Estimates for ideal, clean interfaces

film of P42/mnm MoO2(001) on Fd-3m Ge(111) by estimated r2SCAN+rVV10 (remark: this method failed a lab check: work of separation) → W_sep 1.4 J/m2
film of R-3m Y2C(0001) on Fm-3m Fe3Al(111) by estimated r2SCAN+rVV10 → W_sep 2.7 J/m2
film of I4mm Pb2ZrTiO6(110) [perovskite (100)] on P-4m2 InGaP2(001) [zincblende (100)] by estimated r2SCAN+rVV10 → W_sep 1.3 J/m2
film of P4/mbm Nb3B2(100) on P21/m TaS3(10-2) by estimated r2SCAN+rVV10 → W_sep 2.6 J/m2
film of Fd-3m LaMg2(111) on Pm-3m SrHg(111) by estimated r2SCAN+rVV10 → W_sep 1.5 J/m2
film of Fm-3m TiN(100) on P4/nmm LaCuOSe(100) by estimated r2SCAN+rVV10 (remark: this method failed a lab check: work of separation) → W_sep 1.1 J/m2
film of Pbcn Mo2C(101) on P6/mmm YSi2(10-10) by estimated r2SCAN+rVV10 → W_sep 3.4 J/m2
R-3m Ti8C5(01-12) on P42/mnm RuO2(101) by estimated r2SCAN+rVV10 → W_sep 4.4 J/m2
film of Fd-3m MgCu2(111) on Cmcm Gd3NbO7(111) by estimated r2SCAN+rVV10 (remark: this method failed a lab check: work of separation) → W_sep 1.9 J/m2
film of Fm-3m HoTe(100) on I41/amd LuVO4(110) by estimated r2SCAN+rVV10 (remark: this method failed a lab check: work of separation) → W_sep 0.9 J/m2
film of Pm-3m MgAu(111) on P63/mmc Ru(10-10) by estimated r2SCAN+rVV10 → W_sep 3.2 J/m2
P63/mmc Pt2B(0001) on R-3m Sb2Te3(0001) by estimated r2SCAN+rVV10 (remark: this method failed a lab check: work of separation) → W_sep 1.2 J/m2
Pm-3m Ni3Si(111) on P63/mmc AuSn(0001) by estimated r2SCAN+rVV10 → W_sep 2.7 J/m2
film of Cmcm Hf3AlN(010) on Pm-3m Sc3InN(110) by estimated r2SCAN+rVV10 → W_sep 2.6 J/m2
I4/m Ti4O5(101) on I4/m Nb5Se4(100) by estimated r2SCAN+rVV10 → W_sep 1.5 J/m2
film of Fm-3m NbN(100) on Fm-3m Cs2SnCl6(100) by estimated r2SCAN+rVV10 (remark: this method failed a lab check: work of separation) → W_sep 0.4 J/m2